Estimates from a network trained on simulations for possibly hypothetical materials:

Q: What does ML-r2SCAN with HSE06 band edges give for an As-site vacancy in Sn7InAlBe7As16 [Pna2_1] (remark: further charges may be stable)?
A: The transition level above valence band (+1/0) is 0.33 eV.

Task: estimate the ML-DFT-r2SCAN result for Sc3NiRh2Sn3 [P-62m].
Answer: mean linear thermal expansion at 300 K 11.2 ppm/K

Task: estimate the ML-r2SCAN+U result for a neutral Ba-site vacancy in Mo2Ba3O8 [C2/c] (Ba-rich).
Answer: formation energy 4.20 eV

Task: estimate the ML-DFT-r2SCAN result for one indium and one zirconium atom with their lattice sites swapped in In2Zr [I4_1/amd] (charge: 0).
Answer: energy to exchange two nearby atoms 1.79 eV

Task: estimate the ML-RPBE result for the (100) surface of Na4InSbO6 [C2].
Answer: adsorption energy of OH by RPBE 1.24 eV

Task: estimate the ML-r2SCAN, quasi-harmonic to first order result for Mo2IrPt [Pmm2].
Answer: mean linear thermal expansion at 300 K by r2SCAN 6.6 10⁻⁶/K

Q: What does ML-r2SCAN with HSE06's shift give for amorphous Ni47Y38Li15 oxide (remark: a learned potential made the glass; this method failed a lab check)?
A: The estimated Tauc gap is 4.21 eV.

Q: What does ML-DFT-r2SCAN give for Zr3Re9Si3Ir2Ru(001) surface [P4/nmm]?
A: The surface energy is 2.56 J/m2.